A fitted model's guesses

Hf3Sn in Cmcm by ML-r²SCAN+rVV10 -> Young's modulus E 133 GPa